ML-HSE06 with spin–orbit coupling gives the MgSe0.1875S0.8125–Ge heterointerface grown on InAs(001) (remark: this method failed a lab check) an Ev(MgS0.8125Se0.1875) - Ev(Ge) of -2.27 eV.
ML-HSE06 with spin–orbit coupling gives the Ga0.9375In0.0625N–Ga0.25Al0.75N heterointerface grown on AlN(0001) (remark: this method failed a lab check) an Ev(In0.0625Ga0.9375N) - Ev(Al0.75Ga0.25N) of 0.84 eV.
ML-HSE06 with spin–orbit coupling predicts that the Ga0.375In0.625P–Mg0.25Zn0.75Se heterointerface grown on GaAs(110) (remark: this method failed a lab check) has an Ev(In0.625Ga0.375P) - Ev(Zn0.75Mg0.25Se) of 0.71 eV.
ML-HSE06 with spin–orbit coupling predicts that the InAs–In0.125Ga0.875As0.125Sb0.875 heterointerface grown on InAs(001) (remark: this method failed a lab check) has an Ev(InAs) - Ev(In0.125Ga0.875As0.125Sb0.875) of -0.56 eV.
ML-HSE06 with spin–orbit coupling gives the GaSb0.6875P0.3125–In0.25Al0.6875Ga0.0625As heterointerface grown on In0.75Al0.25As(001) (remark: this method failed a lab check) an Ev(GaP0.3125Sb0.6875) - Ev(In0.25Al0.6875Ga0.0625As) of 0.68 eV.
ML-HSE06 with spin–orbit coupling gives In0.375Al0.625As0.6875P0.3125/GaAs0.9375P0.0625 on GaAs(001) (remark: this method failed a lab check) an Ev(In0.375Al0.625As0.6875P0.3125) - Ev(GaAs0.9375P0.0625) of -0.34 eV.
ML-HSE06 with spin–orbit coupling predicts that the In0.125Al0.0625Ga0.8125As–AlP0.5625As0.4375 heterointerface grown on GaAs(001) (remark: this method failed a lab check) has an Ev(In0.125Al0.0625Ga0.8125As) - Ev(AlAs0.4375P0.5625) of 0.78 eV.
ML-HSE06 with spin–orbit coupling predicts that In0.5625Ga0.4375As/Al0.75Ga0.25As0.5Sb0.5 on InAs(001) (remark: this method failed a lab check) has an Ev(In0.5625Ga0.4375As) - Ev(Al0.75Ga0.25As0.5Sb0.5) of 0.03 eV.
ML-HSE06 with spin–orbit coupling predicts that AlAs0.9375Sb0.0625/In0.5Ga0.5P on AlAs0.9375Sb0.0625(001) (remark: this method failed a lab check) has an Ev(AlAs0.9375Sb0.0625) - Ev(In0.5Ga0.5P) of 0.03 eV.
ML-HSE06 with spin–orbit coupling predicts that In0.3125Ga0.6875As/In0.1875Al0.3125Ga0.5As on InP(001) (remark: this method failed a lab check) has an Ev(In0.3125Ga0.6875As) - Ev(In0.1875Al0.3125Ga0.5As) of 0.13 eV.
ML-HSE06 with spin–orbit coupling predicts that the Al0.25Ga0.75As0.0625Sb0.9375–ZnSe0.0625S0.9375 heterointerface grown on Hg0.3125Mg0.6875Se(110) (remark: this method failed a lab check) has an Ev(Al0.25Ga0.75As0.0625Sb0.9375) - Ev(ZnS0.9375Se0.0625) of 1.59 eV.
ML-HSE06 with spin–orbit coupling predicts that ZnSe0.4375Te0.5625/MgS0.1875Se0.8125 on CdSe(110) (remark: this method failed a lab check) has an Ev(ZnSe0.4375Te0.5625) - Ev(MgS0.1875Se0.8125) of 1.48 eV.